Estimates, from a fitted model

For each compound: ML-estimated stiffness coefficient C33 [gigapascals]; ML-estimated bulk modulus B [GPa]
TlSrIF2 36.5, 30.1
BaSn2.7Mg0.3 64, 35.6
Ho2Sm 73, 41.1
Mn2Pt3 277, 197
SrMgZr2O6 298, 158
SrNiC2O6 106, 91
NiNaBr3 36.7, 19.4
Sb0.6Bi0.4 43.7, 38.1
Cs2ZnO2 72, 35.8
IrGaHf 213, 186
LiNaSeO4 (P63) 86, 37.8
Mn3.2In0.8 171, 93
LaBaO3 161, 93
KPH2Se4 22.3, 14.4
Ni2TbN2C 310, 174
Ti3BaBrF13 50.1, 30.5